ML-DFT-r2SCAN gives Al<sub>3</sub>Mg in contact with SiO<sub>2</sub> (remark: a learned potential made the glass; this method failed a lab check) an effective work function of 3.51 eV.

ML-DFT-r2SCAN predicts that Ni<sub>3</sub>Ti in contact with Al<sub>2</sub>O<sub>3</sub> (remark: a learned potential made the glass; this method failed a lab check) has an effective work function of 4.22 eV.

ML-DFT-r2SCAN predicts that crystalline IrW in contact with ZrO<sub>2</sub>, with 4.5 interfacial O atoms per nm² (remark: a learned potential made the glass; this method failed a lab check) has an effective work function of 4.72 eV.

ML-DFT-r2SCAN gives CuNi on amorphous HfSiO4 (remark: a learned potential made the glass; this method failed a lab check) an effective work function of 4.41 eV.